Surrogate-model predictions

Crystal, Functional, Remark, Work of separation W_sep [J m-2]
film of CoAl(110) on B-terminated MoB2(0001) (rhombohedral MoB2 structure), ML-r²SCAN+rVV10, "this method has passed no lab check, and failed one on pairs that react", 3.8
Immm Ti3B4(001) on P63/mmc NiSb(10-10), ML-r²SCAN+rVV10, -, 2.4
CoSi2(111) (Fm-3m)/Ti2O(10-10) (P-3m1) junction, ML-r²SCAN+rVV10, -, 4.3
film of Al(111) on LaGaO3(010) (orthorhombic perovskite structure), ML-r²SCAN+rVV10, this method failed a lab check: a work of adhesion's change between two substrates, 2.3
Cmcm CaAg(010) on I4/m Ga2Te5(100), ML-r²SCAN+rVV10, this method failed a lab check: work of separation, 1.5
P63/mmc Co(0001) on Pm-3m Ni3Si(111), ML-r²SCAN+rVV10, -, 4.8
Ni2Si(100) (Pnma)/HfB2(11-20) (P6/mmm) junction, ML-r²SCAN+rVV10, -, 4.5
TaC(100) (Fm-3m)/CaCN2(01-12) (R-3m) junction, ML-r²SCAN+rVV10, this method failed a lab check: work of separation, 0.9